Approximate values: calculated results with some random noise added.

Modelling CuTa on amorphous Al2O3 (remark: a learned potential made the glass) with approximate r2SCAN meta-GGA, one finds that the work per unit area to separate the interface without relaxation is 1.57 J m⁻².
The approximate r2SCAN meta-GGA functional places the work per unit area to separate the interface without relaxation for a-ZrO2 with an IrSi3 overlayer (remark: a learned potential made the glass) at 2.12 J m⁻².
In the approximate r2SCAN meta-GGA description of Ba3Lu on amorphous Al2O3 (remark: a learned potential made the glass), the work per unit area to separate the interface without relaxation is about 2.6 J m⁻².
At the approximate r2SCAN meta-GGA level, the work per unit area to separate the interface without relaxation for a-HfSiO4 with an Al3Zr overlayer (remark: a learned potential made the glass) is about 0.8 J m⁻².
Note on ML phosphorene supported on Co(0001) (remark: the sheet didn't stay whole): energy per unit area to separate the interface into unrelaxed slabs with approximate r²SCAN+rVV10 is 3.4 J m⁻².
The approximate r²SCAN+rVV10 number for the energy per unit area to separate the interface into unrelaxed slabs of monolayer PtTe2 on HfSiS is about 0.06 J m⁻².
Approximate r2SCAN meta-GGA predicts the work per unit area to separate the interface without relaxation for a-SiO2 with a Mo3Al overlayer (remark: a learned potential made the glass) to be about 1.31 J m⁻².
For reference, the approximate r2SCAN meta-GGA work per unit area to separate the interface without relaxation for a-HfSiO4 with a largely disordered Au3Hf overlayer, interfacial oxygen 4.5 nm⁻² (remark: a learned potential made the glass) is 2.0 J m⁻².
We report the approximate r²SCAN+rVV10 energy per unit area to separate the interface into unrelaxed slabs for ML h-BN supported on Au(100) as about 0.7 J m⁻².
For a-Al2O3 with a largely disordered PtTl overlayer (remark: a learned potential made the glass), the work per unit area to separate the interface without relaxation at the approximate r2SCAN meta-GGA level of theory is 0.18 J m⁻².
For reference, the approximate r2SCAN meta-GGA work per unit area to separate the interface without relaxation for a-HfSiO4 with a Mo3Si overlayer (remark: a learned potential made the glass) is 0.6 J m⁻².
Turning to ML SnSe supported on Pt(100) (remark: the sheet didn't stay whole), the approximate r²SCAN+rVV10 energy per unit area to separate the interface into unrelaxed slabs amounts to about 2.7 J m⁻².
The approximate r2SCAN meta-GGA result for the work per unit area to separate the interface without relaxation of a-ZrO2 with a largely disordered AlCa overlayer, interfacial oxygen 2 nm⁻² (remark: a learned potential made the glass) is 3.80 J m⁻².
Entry for monolayer MoS2 on AuAl2(111): approximate r²SCAN+rVV10 energy per unit area to separate the interface into unrelaxed slabs = about 1.13 J m⁻².
Result for a-SiO2 with a RhW overlayer (remark: a learned potential made the glass), approximate r2SCAN meta-GGA level, work per unit area to separate the interface without relaxation: 1.00 J m⁻².
In the case of ML SnSe2 supported on Sn(101), the energy per unit area to separate the interface into unrelaxed slabs from approximate r²SCAN+rVV10 is about 0.8 J m⁻².
